Surrogate-model predictions

| Crystal | Theory | Remark | Interfacial work of separation [J m⁻²] |
|---|---|---|---|
| HgI<sub>2</sub>(001) (P4<sub>2</sub>/nmc) on PdF<sub>4</sub>(010) (Fdd2) | ML-predicted r2SCAN+rVV10 | - | 0.4 |
| P4/mcc NbTe4(100) on Fm-3m ThO2(111) | ML-predicted r2SCAN+rVV10 | this method failed a lab check: work of separation | 0.51 |